Rough figures, taken from calculations and perturbed at random

When a N atom occupying an O site next to Ta at a Zr site in monoclinic ZrO2 is calculated with approximate HSE06 (remark: N_O–Ta_Zr(+8) may not be converged; N_O–Ta_Zr(+6) may not be converged), the transition level above valence band (+8/+6) is 0.81 eV.

When C on O's site next to a vacancy of O in Hf0.5Zr0.5O2 in hafnia's polar orthorhombic form, with Hf and Zr in alternate (001) planes is calculated with approximate HSE06 (remark: the host may rearrange around C_O–v_O(+8); C_O–v_O(+8) may not be converged; the host may rearrange around C_O–v_O(+6); C_O–v_O(+6) may not be converged), the ε(+8/+6) above the valence band maximum is 2.5 eV.